Pt5InP (P4/mmm), (111) surface | ML-r2SCAN | work function: 5.09 eV
B2 Ca2 Co1 (P4/mbm, tetragonal), (210) surface | ML-r2SCAN | work function: 2.83 eV
Nb2MoGa (P42/nbc), (110) surface | ML-r2SCAN | work function: 4.48 eV
Zr8Al (R-3), (0001) surface | ML-r2SCAN | work function: 3.99 eV
C4 Mo1 Ta4 (P4/nmm, tetragonal), (101) surface | ML-r2SCAN | work function: 3.76 eV
Mg9MnGa3Ir (P-4m2), (001) surface | ML-r2SCAN | work function: 3.57 eV
MgTiCo2 (Fm-3m), (331) surface | ML-r2SCAN | work function: 3.93 eV
Mo1 Pt1 V2 (P4/mmm, tetragonal), (102) surface | ML-RPBE | work function: 4.49 eV